# A fitted model's guesses for materials that may not exist

tetragonal Sr₁₀NiLa₂ (space group I4/mmm), Srᵢ diffusion, path: the easiest | ML-r2SCAN on a learned potential's paths | migration barrier 0.2 eV
Zr2Zn3Hg3P2Se8 (space group R3m), Se migration by the vacancy mechanism, path: the easiest | ML-r2SCAN+rVV10 on a learned potential's paths | migration barrier 1.1 eV
tetragonal barium tungsten oxide (BaWO₄) (space group I4₁/a), Ba vacancy migration, ion charge: 2, path: the easiest | ML-HSE06 on a learned potential's paths | migration barrier 1.5 eV
orthorhombic CZSiS (Cu₂ZnSiS₄) (space group Pmn2₁), Cu vacancy migration, ion charge: 1, path: the easiest | ML-HSE06 on a learned potential's paths | migration barrier 0.9 eV
Sb2S3 (space group R-3m), S migration by the vacancy mechanism, charge: -2, path: the easiest | ML-r2SCAN+rVV10 on a learned potential's paths | migration barrier 0.6 eV
rhombohedral elemental sulfur (S) (space group R3̄m), Sᵢ diffusion, path: the easiest | ML-r2SCAN+rVV10 on a learned potential's paths | migration barrier 0.5 eV
rhombohedral Mg₄BaO₈ (space group R3̄m), Ba vacancy migration, ion charge: 2, path: the easiest | ML-r2SCAN+U on a learned potential's paths | migration barrier 1.4 eV
tetragonal In₂AuDy (space group I4/mmm), Au vacancy migration, path: the easiest | ML-r2SCAN on a learned potential's paths | migration barrier 1.2 eV
tetragonal Sn₂BAs (space group I4̄2d), As vacancy migration, path: the easiest | ML-r2SCAN on a learned potential's paths | migration barrier 2.2 eV
monoclinic NiTeO₄ (space group P2/c), Ni vacancy migration, ion charge: 2, path: the easiest | ML-r2SCAN+U on a learned potential's paths | migration barrier 2.2 eV
trigonal V₆Ta₃HfSi₂ (space group P3m1), Si vacancy migration, path: the easiest | ML-r2SCAN on a learned potential's paths | migration barrier 2.0 eV
orthorhombic lead hafnium oxide (PbHfO₃) (space group Amm2), O vacancy migration, ion charge: -2, path: the easiest | ML-HSE06 on a learned potential's paths | migration barrier 0.5 eV